Machine-learning estimates.

tetragonal Ba4MnAs4 in P42/nmc, #137
functional: ML-r²SCAN
bulk modulus: 35.9 GPa

monoclinic Zn5In2Te8 in P2, #3
functional: ML-r2SCAN+rVV10
shear modulus: 21.0 GPa

amorphous SiO2-P2O5-Al2O3 (molar ratio 80.2:10.8:9)
functional: ML-r2SCAN+rVV10
remark: a learned potential made the glass
formation energy: -2.86 eV/atom

triclinic Na2HfMg3ZnS7 in P-1, #2, F interstitial
functional: an ML model of the study of a defect (r2SCAN+rVV10, against HSE06's band edges)
remark: further charges may be stable
defect's formation energy in mid-gap, under the growth that favours it: 1.47 eV